At the ML model of the study of a defect (r2SCAN, against HSE06's band edges) level, Pt on Al's site in AlTaO4 [Pbcn] (remark: further charges may be stable) shows an E$_{form}$ (mid-gap Fermi level, growth conditions favoring the defect) of 1.2 eV. According to an ML model of the study of a defect (r2SCAN, against HSE06's band edges), C on O's site in SiO2 [Ibam] (remark: further charges may be stable) has an E$_{form}$ (mid-gap Fermi level, growth conditions favoring the defect) of 4.4 eV.